# ML estimates for known or invented materials (not calculations)

* P-3m1 La2O3(01-11) on P42/m PdS(001): ML-r2SCAN+rVV10 with HSE06 band edges VBO (La2O3 relative to PdS) -1.26 eV
* NaRhO2(0001)/TiO2(101) (P42/mnm) heterointerface: ML-r2SCAN+rVV10 with HSE06 band edges VBO (NaRhO2 relative to TiO2) 1.88 eV
* YTaO4(001)/Cr2O3(01-12) heterointerface: ML-r2SCAN+rVV10 with HSE06 band edges VBO (YTaO4 relative to Cr2O3) -1.04 eV
* KMgH3(100)/SrZnO2(001) heterointerface, lattice match 2: ML-r2SCAN+rVV10 with HSE06 band edges VBO (KMgH3 relative to SrZnO2) 0.76 eV
* P-4m2 CdZnTe2(112) [zincblende (110)] on P42/nmc HfO2(100): ML-r2SCAN+rVV10 with HSE06 band edges VBO (CdZnTe2 relative to HfO2) 3.11 eV
* Fm-3m MgSe(100) on Cmcm Gd3NbO7(010): ML-r2SCAN+rVV10 with HSE06 band edges (remark: 4f levels left out) VBO (MgSe relative to Gd3NbO7) 0.97 eV
* P-4m2 AlInP2(100) [zincblende (110)] on Imm2 SrSi6N8(110): ML-r2SCAN+rVV10 with HSE06 band edges VBO (AlInP2 relative to SrSi6N8) 1.14 eV
* LiI(100)/Na4OI2(001) heterointerface: ML-r2SCAN+rVV10 with HSE06 band edges VBO (LiI relative to Na4OI2) -0.63 eV